Estimates for ideal, clean interfaces

* Pnma SrV2O6(001) on P-4m2 AlGaAs2(100) [zincblende (110)]: surrogate r2SCAN+rVV10 work of interfacial separation 0.6 J/m2
* dihafnium sulfide (10-12) (P6_3/mmc) with a molybdenum dioxide (100) (P4_2/mnm) overlayer: surrogate r2SCAN+rVV10 work of interfacial separation 3.1 J/m2
* strontium orthovanadate (0001) (R-3m) with a zinc(0001) (P6_3/mmc) overlayer: surrogate r2SCAN+rVV10 (remark: this method failed a lab check: work of separation) work of interfacial separation 0.5 J/m2
* RbErO2(0001) (R-3m) with a barium magnesium tungstate (111) (Fm-3m) overlayer: surrogate r2SCAN+rVV10 work of interfacial separation 0.8 J/m2
* film of titanium aluminide (101) on delafossite-type PdCoO2(01−12): surrogate r2SCAN+rVV10 (remark: this method has passed no lab check, and failed one on pairs that react) work of separation (WoS) 3.5 J/m2
* R-3c IrF3(0001) on P21 Te2O5(001): surrogate r2SCAN+rVV10 work of interfacial separation 0.9 J/m2
* Pm-3m PrHg(110) on I4/mcm Co2B(101): surrogate r2SCAN+rVV10 work of interfacial separation 3 J/m2
* strontium(0001) (P6_3/mmc) with a LiPd(0001) (P-6m2) overlayer: surrogate r2SCAN+rVV10 work of interfacial separation 2.6 J/m2
* barium stannate (100) (Pm-3m) with a HfSiS(001) (P4/nmm) overlayer: surrogate r2SCAN+rVV10 (remark: this method failed a lab check: work of separation) work of interfacial separation 0.9 J/m2
* yttrium diboride (10-11) (P6/mmm) with a niobium arsenide (001) (I4_1md) overlayer: surrogate r2SCAN+rVV10 work of interfacial separation 3.3 J/m2
* YPd3(100) (Pm-3m) with a calcium(100) (Fm-3m) overlayer: surrogate r2SCAN+rVV10 work of interfacial separation 2.9 J/m2
* yttrium platinum antimonide (100) (F-43m) with an iron(100) (Im-3m) overlayer: surrogate r2SCAN+rVV10 (remark: this method failed a lab check: work of separation) work of interfacial separation 2.1 J/m2